Estimates, from a fitted model

For each compound: ML-estimated bulk modulus [GPa]; ML-estimated shear modulus [GPa]; ML-estimated melting point [K]
Ga5Se6 is 41.3 20.4 1222
B0.67C0.61N0.39 is 296 276 1934
N2ZnTi (Pmmn) is 155 71 1773
Sr2BiPdO6 is 135 47.7 1671
Na3Y2Ga3Te9 is 23.3 12.0 1047
Rb4HgCl6 is 14.6 6.4 734
Nb2SnN is 188 72 1965
Nb0.8Hf0.2 is 153 31.9 2346
DyO2 is 177 74 2452
GdPd3C is 147 47.8 1518
Ni0.2Rh6.8Se10 is 103 44.0 1314
ZrFeTa is 161 60 1871
Eu0.9Sr0.1 is 12.2 8.6 1059
CrRhNi is 199 96 1642
Ga2Fe3Si3O12 is 175 82 1633
Li7W2Br3Cl4O6 is 22.4 12.4 760
Al8Zn3GeSe13 is 41.9 22.7 1378
TiC0.392B0.588 is 206 167 2652
CoAsFe (Pnma) is 134 59 1212
GdPd3B0.418Si0.022 is 146 47.8 1602
ZnSnO2 (R-3m) is 57 27.3 1223
Sr4Sm2Ta2Fe2O15 is 155 76 2067
ZnAl2Si2O8 is 110 48.0 1828
SmBiS3 is 62 29.8 1411
SeV2 is 108 59 1892
Zr2.86N3.79O0.21 is 214 122 2559
KBaNdGe3O9 is 79 35.9 1596
BaSn2Ir is 65 30.7 1445
Cs5S13 is 11.8 5.6 609
MgIn4Te7 is 26.9 12.9 1019
N4H7 is 11.4 7.0 253
Ba3Mo0.99W0.01NbO8.5 is 70 38.8 1751